All values below are estimates from a machine-learned model of what the named method would give, not calculations or measurements. Some random noise has been added.

Note that the ML-HSE06 pairing energy for neutral defects (positive = bound) for interstitial Pt next to interstitial S in tetragonal SrTiO3 (I4/mcm) is 2.5 eV.
With exchange and correlation described by ML-HSE06, the pairing energy for neutral defects (> 0 is attractive) for Bi$_{B}$–Ge$_{B}$ in B1 N1 (F$\bar{4}$3m) is 0.01 eV.
With ML-r²SCAN, the dopant segregation energy (best interface site relative to the semiconductor interior, negative if the interface is preferred) for VIr on Si (100) with the vanadium interstitial at the interface (remark: an idealized interface) is -2.2 eV.
Entry for a gallium vacancy complexed with scandium substituting for indium in CuAu-type In$_{0.5}$Ga$_{0.5}$As (atomically ordered alloy): ML-HSE06 binding energy of the complex for neutral defects (positive = bound) = 0.1 eV.
